According to ML-DFT-r2SCAN, TaThZr2 [No. 38] has an enthalpy of formation of 0.11 eV atom⁻¹.